* Cr3MoRh9PbO22 (P-1, no. 2): ML-r2SCAN+U formation energy per atom -1.39 eV per atom
* Ce2Pd12As7 (P-6, no. 174): ML-r²SCAN formation energy per atom -0.67 eV per atom
* K4WO5 (I4): ML-HSE formation energy per atom -1.89 eV per atom
* CaY2SnN4 (Pmn21, no. 31): ML-r²SCAN formation energy per atom -1.19 eV per atom